Estimates, from a fitted model

For each compound: ML-estimated compression modulus [GPa]; ML-estimated average volume per atom [Å³/atom]; ML-estimated enthalpy of formation [eV/atom]
HfTm$_2$, 58 27.5 -0.08
tetragonal Al$_2$BaSm$_2$Se$_7$ [I4/mmm], 45.0 26.5 -1.79
Bi$_2$S$_2$Se, 43.2 26.5 -0.32
HoBrO$_4$, 69 14.59 -1.50
HgFe$_2$O$_4$, 150 12.11 -1.34
Fe4Sn2Br7 [F-43m], 20.1 27.1 -0.65
LiY3MgN4, 121 13.45 -1.50
Zn$_2$Tm$_2$O$_5$, 146 12.71 -2.99
Ti3Si0.6Ge0.4C2 [P63/mmc], 173 12.08 -0.90
ZnTb$_2$B$_4$O$_{10}$, 163 9.81 -3.04
Rh$_4$InNaS$_8$, 93 18.35 -0.66
GdPd$_{2.96}$Rh$_{0.04}$B$_{0.35}$, 147 16.25 -0.80
Ru$_2$Rh, 289 13.57 0.02
Rh$_3$Pr$_2$F$_{17}$, 35.5 14.04 -2.63
BiMg2O5, 134 11.60 -2.04
CaCs$_2$Si$_2$H$_{12}$, 17.9 14.12 -0.22